Al2SrLi2O2N2 (121) (space group P42/m) / ML-DFT (r2SCAN) / ionization potential (IP) 3.67 eV
Rb2Se5 (space group P212121), (101) surface, from the bulk band edges / ML-r2SCAN+rVV10 / ionization potential (IP) 4.46 eV
Ga5Se7 (space group I4/mmm) / ML-DFT (r2SCAN) / G 23.3 GPa
In3Pb2Br7 (space group C2/c) / ML-r2SCAN+D4 / bulk modulus B 16.5 GPa
Ca2MoSe3 (space group P-1) / ML-r2SCAN+rVV10 / average electron effective mass 1.01 m_e
AuCu4 (11-2) (space group C2/m) / ML-RPBE / adsorption energy of atomic oxygen at the GGA-RPBE level 0.95 eV
ordered Rb2Sn0.5Ge0.5Te3 (space group P1) / ML-r2SCAN+rVV10 / bulk modulus B 12.8 GPa
ordered Ga0.5Al0.5As (space group P-4m2), arsenic vacancy (V_As) / ML-r2SCAN with HSE06 band edges (remark: further charges may be stable) / (0/-) CTL above the VBM 1.13 eV
AcLa3MgGe12Au3 (space group P3m1) / ML-DFT (r2SCAN) / G 35.6 GPa
BaAl4O7 (space group Pmn21), Si on Al's site / ML-r2SCAN with HSE06 band edges (remark: further charges may be stable) / (+/0) CTL above the VBM 5.82 eV
Cu (100)–1L BiOCl interface / ML-r2SCAN+rVV10 / unrelaxed work of separation W_sep 0.47 J m⁻²
CdSn5Co6 (021) (space group P21/m) / ML-DFT (r2SCAN) / workfunction 4.38 eV